{"compound": "K2Be2Si6O15", "space_group": "Cmc21", "method": "ML-r2SCAN meta-GGA", "hole effective mass along c [m₀]": 5.7}
{"compound": "NaAuI2", "space_group": "R-3m", "method": "ML-r2SCAN+rVV10", "hole effective mass along c [m₀]": 0.94}
{"compound": "Ca3Tc2O7", "space_group": "Cmcm, no. 63", "method": "ML-r2SCAN+U", "hole effective mass along c [m₀]": 4.0}
{"compound": "Hg7InS6Cl5", "space_group": "P-1, no. 2", "method": "ML-r2SCAN+rVV10", "hole effective mass along c [m₀]": 2.15}
{"compound": "La6O8Te", "space_group": "R-3, no. 148", "method": "ML-r2SCAN meta-GGA", "hole effective mass along c [m₀]": 3.9}
{"compound": "Li3SbSe4", "space_group": "Pmn21", "method": "ML-r2SCAN+rVV10", "hole effective mass along c [m₀]": 1.75}
{"compound": "AgTa4O9(PO4)", "space_group": "Cmcm, no. 63", "method": "ML-r2SCAN meta-GGA", "hole effective mass along c [m₀]": 8.0}
{"compound": "Sr2SnS4", "space_group": "Pna21, no. 33", "method": "ML-r2SCAN+rVV10", "hole effective mass along c [m₀]": 3.2}
{"compound": "TiW2O8", "space_group": "P-3m1, no. 164", "method": "ML-r2SCAN+rVV10", "hole effective mass along c [m₀]": 5.3}
{"compound": "Cs4Li4Sn4Se7O", "space_group": "I41/amd, no. 141", "method": "ML-r2SCAN meta-GGA", "hole effective mass along c [m₀]": 3.6}
{"compound": "Li2MnGeSe4", "space_group": "Pmn21", "method": "ML-r2SCAN meta-GGA", "hole effective mass along c [m₀]": 3.1}
{"compound": "Ga2TeSe2", "space_group": "I41md", "method": "ML-r2SCAN+rVV10", "hole effective mass along c [m₀]": 1.80}
{"compound": "Fr2PtSe2", "space_group": "Immm, no. 71", "method": "ML-r2SCAN+rVV10", "hole effective mass along c [m₀]": 3.7}
{"compound": "HfZrCl8", "space_group": "I-4m2, no. 119", "method": "ML-r2SCAN+rVV10", "hole effective mass along c [m₀]": 4.1}
{"compound": "Cs2SrZrMn3GeS9", "space_group": "P-1, no. 2", "method": "ML-r2SCAN+rVV10", "hole effective mass along c [m₀]": 7.9}
{"compound": "Rb2Nb3Hg10TeBr26Cl3", "space_group": "R3m, no. 160", "method": "ML-r2SCAN+rVV10", "hole effective mass along c [m₀]": 11.3}
{"compound": "CsDy2Ag3Te5", "space_group": "Cmcm, no. 63", "method": "ML-r2SCAN+rVV10", "hole effective mass along c [m₀]": 0.56}
{"compound": "RbNaCdO2", "space_group": "I4mm, no. 107", "method": "ML-r2SCAN meta-GGA", "hole effective mass along c [m₀]": 4.1}
{"compound": "Te3N4", "space_group": "Fdd2", "method": "ML-r2SCAN meta-GGA", "hole effective mass along c [m₀]": 2.04}
{"compound": "TlSb(SeO4)2", "space_group": "P-3, no. 147", "method": "ML-r2SCAN meta-GGA", "hole effective mass along c [m₀]": 4.5}
{"compound": "Ra2BeAs2", "space_group": "Cmc21, no. 36", "method": "ML-r2SCAN+rVV10", "hole effective mass along c [m₀]": 0.80}
{"compound": "RbKBiO4", "space_group": "Cmcm, no. 63", "method": "ML-r2SCAN meta-GGA", "hole effective mass along c [m₀]": 4.2}
{"compound": "PbCa2Cl6", "space_group": "C2/m", "method": "ML-r2SCAN+rVV10", "hole effective mass along c [m₀]": 1.99}
{"compound": "LaAg6F12", "space_group": "P1, no. 1", "method": "ML-r2SCAN meta-GGA", "hole effective mass along c [m₀]": 12.2}
{"compound": "K3ScNp2Te6", "space_group": "C2/m, no. 12", "method": "ML-r2SCAN+rVV10", "hole effective mass along c [m₀]": 5.1}
{"compound": "LaY(BO3)2", "space_group": "R-3, no. 148", "method": "ML-r2SCAN meta-GGA", "hole effective mass along c [m₀]": 3.6}
{"compound": "RbPaHfO5", "space_group": "C2/c, no. 15", "method": "ML-r2SCAN meta-GGA", "hole effective mass along c [m₀]": 1.41}
{"compound": "Rb3OsO5", "space_group": "Cmcm, no. 63", "method": "ML-r2SCAN meta-GGA", "hole effective mass along c [m₀]": 21.6}
{"compound": "KLaMnO3", "space_group": "Cmcm, no. 63", "method": "ML-r2SCAN+rVV10", "hole effective mass along c [m₀]": 5.9}
{"compound": "LiSrLaAs2", "space_group": "P63mc, no. 186", "method": "ML-r2SCAN+rVV10", "hole effective mass along c [m₀]": 0.30}
{"compound": "Ti2ZrO6", "space_group": "Ibam, no. 72", "method": "ML-r2SCAN meta-GGA", "hole effective mass along c [m₀]": 2.27}
{"compound": "Lu2MgMnO6", "space_group": "R-3, no. 148", "method": "ML-r2SCAN+U", "hole effective mass along c [m₀]": 1.77}